Values estimated by a neural network for real and hypothetical materials (not simulated directly).

Calculations on glassy SiYMgOx (Si:Y:Mg = 54:28:18) with ML-r2SCAN (remark: a learned potential made the glass) yield a low-frequency dielectric constant of 8.8.